Surrogate-model predictions

We ran ML-estimated HSE06 on S substituting for Si immediately neighbouring one N atom in place of a host C atom in 4H-SiC and found that its energy released by the reaction N_C(+1) + S_Si(+1) → N_C–S_Si(+2) is -0.06 eV.
When the 1NN complex of the Nb-on-Hf substitution with Na at a site normally held by Hf in polar orthorhombic HfO2 [Pca21] is calculated with ML-predicted HSE06, the neutral binding energy is 3.35 eV.